Rough figures, taken from calculations and perturbed at random

When $\mathrm{Mn_{i}}$ migration in GaInAs$_2$ (P$\bar{4}$m2) (ordered zinc-blende, q = +2, unpaired electrons: 5) is calculated with approximate DFT (r2SCAN), the (0 0 1) in-plane migration barrier is 0.88 eV.